Estimated by a model fitted to DFT

4H-SiC, complex of the Si vacancy and the P_C substitutional defect at nearest-neighbour separation
functional: estimated HSE06
remark: shallow levels aren't counted
transition level for -1/-2 relative to the VBM: 2.39 eV

monoclinic HfO2 (P21/c), Ag_Hf-Te_O pair
functional: ML-predicted HSE06
remark: shallow levels aren't counted
ε(+7/+5) − E_V: 0.04 eV